A fitted model's guesses.

crystal, space group, system, theory, remark, result
intermetallic Mg14CrCu, P-6m2, -, ML-r²SCAN, -, formation energy 0.07 eV/atom
"interface of In0.625Al0.25Ga0.125As with AlSbP (P fraction 0.25), coherently strained to (001)-oriented GaAs", -, -, ML-HSE06+SOC, this method failed a lab check, hole barrier from the first layer into the second -0.32 eV
amorphous silicon zirconium oxynitride (Si0.85Zr0.15O1.455N0.364), -, -, ML-r2SCAN+rVV10, a learned potential made the glass, formation energy -2.60 eV/atom
"interface of Al0.0625Ga0.9375As0.1875P0.8125 with GaAsP (P fraction 0.8125), coherently strained to (001)-oriented GaAs", -, -, ML-HSE06+SOC, this method failed a lab check, electron barrier from the first layer into the second 0.01 eV
Ca2In, Pnma, -, ML-PBEsol, -, formation energy -0.41 eV/atom
NaBiTiO4, P2/c, Bi vacancy, ML-r2SCAN with HSE06 band edges, further charges may be stable, transition level above valence band (+1/0) 0.91 eV
"dimolybdenum boride/silicon (111) interface, with segregated W", -, -, ML-r2SCAN with HSE06 band edges, this method failed a lab check, electron barrier 0.51 eV
ZrNbRh2, Amm2, -, ML-r²SCAN, -, resistivity at 300 K 37.6 μΩ cm
gold (001) on an yttrium tantalate (010) substrate, -, -, ML-r2SCAN+rVV10 with HSE06 band edges, -, electron barrier 1.76 eV
lithium iron fluoride LiFeF5, C2/c, (10-1) face, ML-r²SCAN, -, surface energy 0.25 J/m2
copper bismuth selenide CuBiSe2, Pnma, "Cu and Bi on each other's sites, charge: 0", ML-r2SCAN+rVV10, -, energy to exchange two nearby atoms 1.59 eV
sodium lithium thorium sulfide NaLi3ThS4, P-43m, -, ML-r²SCAN, -, hole mass 1.61 m_e
iridium ditelluride/In2AsP (110) interface, -, -, ML-r²SCAN, -, interface energy 0.53 J/m²
lanthanum monosulfide/boron phosphide (001) interface, -, -, ML-r²SCAN, -, interface energy 0.87 J/m²
B2Nb3Si2, Immm, -, ML-r²SCAN, -, formation energy -0.64 eV/atom
"interface of ZnSeTe (Te fraction 0.8125) with ZnMgSe (Zn fraction 0.125), coherently strained to (001)-oriented InP", -, -, ML-HSE06+SOC, this method failed a lab check, electron barrier from the first layer into the second -0.25 eV
strontium palladium silver antimonide Sr3Pd2Ag2Sb4, Imm2, (100) face, ML-r²SCAN, -, work function 3.87 eV
Hf, P63/mmc, dilute Se solute, ML-r²SCAN, -, heat of solution from its element -0.31 eV
(111)-oriented intermetallic RhNi surface, Fd-3m, -, ML-r²SCAN, -, work function 4.88 eV
calcium magnesium selenide Ca3MgSe4, Cmmm, -, ML-r2SCAN and HSE06, -, static dielectric constant 13.7
YB2C2, P4/mbm, -, ML-r²SCAN, without LO-TO splitting, highest zone-center phonon 1338 cm-1
SrMo2O4, P-1, -, ML-r2SCAN+rVV10, -, hole mass 2.77 m_e
intermetallic Sc2Fe3Al9, Cmcm, -, ML-r²SCAN, -, plasma frequency 2.31 eV
hafnium (0001) on an anatase-structured titanium dioxide (101) substrate, -, -, ML-r2SCAN+rVV10, this method failed a lab check, work of separation 2.61 J/m²